Estimated by a model fitted to DFT

Calculations on interstitial C adjacent to the Y_Al substitutional defect in α-Al2O3 with ML-estimated HSE06 yield an energy lowering upon pairing, Y_Al(0) + C_i(0) → Y_Al–C_i(0) of 0.48 eV.